InCrTeO₆ (101̄0) (P321); ML-r2SCAN; surface energy 1.53 J/m²